Estimated by a model fitted to DFT

Y3Al5O12 (space group Ia-3d), O-site S with an adjacent O vacancy, q = 0, garnet
functional: ML-r2SCAN
long-range migration barrier: 3.71 eV

SiC, +2 state of Mg_C + V_C complex, 4H
functional: surrogate r2SCAN
migration barrier: 4.61 eV

bulk hexagonal BN, +1 state of interstitial K atoms
functional: ML-estimated r2SCAN
activation energy for migration: 0.28 eV

zinc-blende GaAs, interstitial Hf atom [+1]
functional: ML-r2SCAN
long-range migration barrier: 1.97 eV

In2O3, W_In bound to a nearest-neighbour In vacancy [0], bixbyite
functional: ML-HSE06
migration barrier: 3.27 eV

CaF2 (space group Fm-3m), vacancy-assisted Te on F sites (with V_F) in charge state -2, fluorite-type
functional: surrogate HSE06
kinetic barrier to long-range diffusion: 3.3 eV

ZrO2, Pd atom at an interstitial site with charge 0, tetragonal
functional: estimated r2SCAN
hopping barrier for long-range diffusion: 1.35 eV

SnO2 (space group P42/mnm), vanadium diffusing interstitially, rutile, doubly positive
functional: ML-estimated r²SCAN
migration barrier: 0.95 eV

BeO, mobile interstitial Pt carrying total charge 0, wurtzite
functional: surrogate HSE06
migration barrier: 1.03 eV

SrTiO3 (space group I4/mcm), interstitial I diffusion, tetragonal, charge +1
functional: ML-predicted HSE06
migration barrier: 1.46 eV

CdTe (space group F-43m), I substituting Te and migrating via a Te vacancy in charge state -1, zinc-blende
functional: ML-estimated r2SCAN
energy barrier for diffusion (excluding formation): 1.99 eV

wurtzite GaN, Zn on interstitial sites carrying total charge 0
functional: estimated r2SCAN
migration energy: 0.79 eV

TiC, substitutional O on the C sublattice diffusing with a C vacancy, rock-salt
functional: ML-predicted r2SCAN
rate-limiting migration barrier: 3.6 eV

Si (space group Fd-3m), Zn interstitial in charge state +1, diamond-cubic
functional: ML-r2SCAN
diffusion barrier: 0.42 eV

zinc-blende GaP, Se substituting P and migrating via a P vacancy with charge 0
functional: estimated r2SCAN
kinetic barrier to long-range diffusion: 2.8 eV

bcc Nb, vacancy-assisted In on Nb sites (with V_Nb)
functional: ML-estimated r2SCAN
migration barrier: 1.03 eV

Al2O3 (space group R-3c), vacancy-mediated Sb diffusion, corundum, on Al's site, paired with a vacancy of Al, charge -1
functional: ML-HSE06
migration barrier: 2.79 eV

cuprite Cu2O, interstitial Br [+1]
functional: ML-estimated r2SCAN
kinetic barrier to long-range diffusion: 0.45 eV

Y2O3 (space group Ia-3), interstitial Ge in charge state +2, bixbyite
functional: estimated HSE06
migration barrier: 1.58 eV

SiGe (space group F-43m), La_i carrying total charge +1, ordered zinc-blende
functional: ML-estimated r2SCAN
migration barrier: 1.57 eV

MoS2 (space group P63/mmc), Re on interstitial sites, q = 0, bulk 2H
functional: ML-predicted HSE06
migration barrier: 1.45 eV

ZrN (space group Fm-3m), K_Zr + V_Zr complex, rock-salt
functional: ML-r2SCAN
migration barrier: 3.27 eV

HfO2, interstitial P atom with charge +3, polar orthorhombic
functional: estimated HSE06
rate-limiting migration barrier: 1.67 eV

ZnSe, mobile interstitial Cr, q = +1, zinc-blende
functional: ML-estimated r2SCAN
rate-limiting migration barrier: 0.48 eV

zinc-blende ZnS, interstitial Hf in charge state 0
functional: ML-estimated HSE06
rate-limiting migration barrier: 1.35 eV

SnO (space group P4/nmm), Sb interstitial, q = -1, tetragonal
functional: ML-predicted HSE06
migration enthalpy: 0.75 eV

zinc-blende ZnTe, diffusing Au interstitials in the -1 charge state
functional: estimated HSE06
kinetic barrier to long-range diffusion: 0.74 eV

rutile TiO2, -5 state of vacancy-assisted Y on Ti sites (with V_Ti)
functional: ML-predicted r2SCAN
diffusion barrier: 2.01 eV

MgO (space group Fm-3m), interstitial Re atom in charge state +3, rock-salt
functional: ML-estimated HSE06
energy barrier for diffusion (excluding formation): 1.83 eV

TiN (space group Fm-3m), Ta migration by the vacancy mechanism, rock-salt, on N's site, paired with a vacancy of N
functional: ML-r2SCAN
activation energy for migration: 3.92 eV

Ir (space group Fm-3m), Ge_Ir + V_Ir complex, fcc
functional: ML-r2SCAN
migration barrier: 2.1 eV

zinc-blende GaSb, Si_Ga–V_Ga pair in the 0 charge state
functional: ML-predicted r2SCAN
activation energy for migration: 1.66 eV